Rough figures, taken from calculations and perturbed at random

According to approximate hybrid DFT (HSE06), the In–Cu complex (In_Zn–Cu_Zn) in wurtzite ZnO (P63mc, No. 186) has an E_b for Cu_Zn^{×} + In_Zn^{•} → (Cu_Zn–In_Zn)^{•} (> 0 is attractive) of 0.42 eV.

At the approximate hybrid DFT (HSE06) level, the Zn–Li complex (Zn_Ga–Li_Zn) in ZnGaInO4 (P2/m, No. 10) (ordered alloy) shows an E_b for n-type limit, E_F = E_c (> 0 is attractive) of -0.55 eV.

At the approximate hybrid DFT (HSE06) level, B on Si's site next to a vacancy of Si in 4H-SiC (P63mc) (remark: B_Si–v_Si(+1) can rearrange into a lower defect; B_Si–v_Si(0) can rearrange into a lower defect; B_Si–v_Si can rearrange into a lower defect; at or just beyond a band edge in HSE06) shows a (0/+) donor level above the valence band of -0.48 eV.

According to approximate hybrid DFT (HSE06), P on C's site next to Sn on C's site in C (Fd-3m) has an E_b for P_C^{•} + Sn_C^{×} → (P_C–Sn_C)^{•} (> 0 is attractive) of -2.69 eV.

At the approximate hybrid DFT (HSE06) level, the H–H complex (H_i–H_i) in zinc-blende ZnTe shows an E_b for H_i′ + H_i^{•} → (H_i–H_i)^{×} (> 0 is attractive) of 2.77 eV.

According to approximate hybrid DFT (HSE06), diffusion of the Zr_Al-V_Al complex in corundum Al2O3 (R-3c, No. 167) (q=-2) has a three-dimensional migration energy of 2.62 eV.

At the approximate hybrid DFT (HSE06) level, the Li–N complex (Li_i–N_As) in zinc-blende GaAs (remark: the host may rearrange around N_As–Li_i(-1)) shows an E_b for N_As^{×} + Li_i^{•} + 2 e⁻ → (N_As–Li_i)′ (> 0 is attractive) of 0.24 eV.

According to approximate hybrid DFT (HSE06), the O–Ti complex (O_i–Ti_Hf) in HfO2 (Pca21, No. 29) has a (0/2+) transition level above the valence band of 0.86 eV.